Machine-learning estimates for materials that may not exist:

| formula | symmetry | case | theory | result |
|---|---|---|---|---|
| C13H11N | C2 | at 300 kelvin | ML-r2SCAN | κL (isotopically pure) 1.68 W/m-K |
| CuCdGdGaTe4 | P21 | temperature: 300 | ML-r2SCAN+rVV10 | direction-averaged phonon thermal conductivity of the isotopically pure crystal at 300 K from the Boltzmann transport equation with r2SCAN 0.98 W/m-K |
| InAl2CrSe6 | R32 | temperature: 300 | ML-r2SCAN+rVV10 | direction-averaged phonon thermal conductivity of the isotopically pure crystal at 300 K from the Boltzmann transport equation with r2SCAN 3.2 W/m-K |
| FeTiTaO6 | P42nm | at 300 kelvin | ML-r2SCAN+U | κL (isotopically pure) 5.5 W/m-K |
| NiAl3SiN5 | P-421m | - | ML-r2SCAN | direction-averaged phonon thermal conductivity of the isotopically pure crystal at 300 K from the Boltzmann transport equation with r2SCAN 59 W/m-K |
| Ba3Zr2O7 | I4/mmm | - | ML-r2SCAN | direction-averaged phonon thermal conductivity of the isotopically pure crystal at 300 K from the Boltzmann transport equation with r2SCAN 3.24 W/m-K |
| Mg16SeS7O8 | P-1 | at 300 kelvin | ML-r2SCAN | κL (isotopically pure) 5.3 W/m-K |
| Sr2OCl2 | R-3m | - | ML-r2SCAN+rVV10 | direction-averaged phonon thermal conductivity of the isotopically pure crystal at 300 K from the Boltzmann transport equation with r2SCAN 4.2 W/m-K |
| monocalcium gallate | I41/a | at 300 kelvin | ML-r2SCAN | κL (isotopically pure) 6.2 W/m-K |
| CoAlO3 | R-3 | at 300 kelvin | ML-r2SCAN+U | κL (isotopically pure) 42 W/m-K |
| Hf2GeSiO8 | I-4 | temperature: 300 | ML-r2SCAN | direction-averaged phonon thermal conductivity of the isotopically pure crystal at 300 K from the Boltzmann transport equation with r2SCAN 9.6 W/m-K |
| ZnY2O4 | Cmcm | - | ML-r2SCAN | direction-averaged phonon thermal conductivity of the isotopically pure crystal at 300 K from the Boltzmann transport equation with r2SCAN 5.2 W/m-K |
| LaCoInO5 | C2/c | at 300 kelvin | ML-r2SCAN | κL (isotopically pure) 3.14 W/m-K |
| ordered Hg0.75Zn0.25S | I-42m | temperature: 300 | ML-r2SCAN+rVV10 | direction-averaged phonon thermal conductivity of the isotopically pure crystal at 300 K from the Boltzmann transport equation with r2SCAN 0.53 W/m-K |
| Hg2Cu2ThSe5 | C2/m | - | ML-r2SCAN+rVV10 | direction-averaged phonon thermal conductivity of the isotopically pure crystal at 300 K from the Boltzmann transport equation with r2SCAN 0.69 W/m-K |
| PbMg(TeO3)2 | P212121 | at 300 kelvin | ML-r2SCAN+U | κL (isotopically pure) 1.07 W/m-K |
| LiHoS2 | R-3m | - | ML-r2SCAN | direction-averaged phonon thermal conductivity of the isotopically pure crystal at 300 K from the Boltzmann transport equation with r2SCAN 2.82 W/m-K |
| LaBi3Se6 | P21/m | - | ML-r2SCAN+rVV10 | direction-averaged phonon thermal conductivity of the isotopically pure crystal at 300 K from the Boltzmann transport equation with r2SCAN 0.96 W/m-K |
| TiV2O4 | Fd-3m | at 300 kelvin | ML-r2SCAN | κL (isotopically pure) 30.8 W/m-K |
| Sr2FeAs2O6 | C2/m | at 300 kelvin | ML-r2SCAN+U | κL (isotopically pure) 2.07 W/m-K |
| AlGePo | R-3m | temperature: 300 | ML-r2SCAN+rVV10 | direction-averaged phonon thermal conductivity of the isotopically pure crystal at 300 K from the Boltzmann transport equation with r2SCAN 15.4 W/m-K |
| BaAs2Se4 | P21/c | temperature: 300 | ML-r2SCAN+rVV10 | direction-averaged phonon thermal conductivity of the isotopically pure crystal at 300 K from the Boltzmann transport equation with r2SCAN 0.68 W/m-K |
| Eu2BN2Br | R-3m | at 300 kelvin | ML-r2SCAN | κL (isotopically pure) 4.4 W/m-K |
| Li3In3Ga7Te9As3P2 | P21 | at 300 kelvin | ML-r2SCAN+rVV10 | κL (isotopically pure) 4.8 W/m-K |